ML estimates for known or invented materials (not first-principles results):

When amorphous Ba<sub>85</sub>Co<sub>15</sub> is calculated with ML-DFT (r2SCAN) (remark: a learned potential made the glass), the material density is 4.66 g cm⁻³. When CaTa2O6 in Imm2 is calculated with ML-hybrid DFT (HSE06), the optical dielectric constant is 4.39. When a zirconium-on-tin antisite defect (ZrSn) in Zn<sub>2</sub>ZrSnO<sub>6</sub> in P2<sub>1</sub>/c, No. 14 is calculated with ML-r2SCAN with HSE06 band edges (remark: further charges may be stable), the transition level ε(+1/0) measured from the VBM is 0.59 eV. We ran ML-DFT (r2SCAN) on Y<sub>4</sub>Na<sub>21</sub> in Cmce, No. 64 and found that its estimated E<sub>g</sub> is 0.00 eV.